Estimates, from a fitted model

# ML-estimated formation enthalpy [eV per atom]
Cu3CdUO7 | -1.72
Nb4NpB12 | -0.68
Fe5UB7 | -0.40
Ti2Th | -0.04
TiU2H4O10 (Fddd) | -2.47
KPuRb2Cl6 | -2.34
ThCo2 | -0.25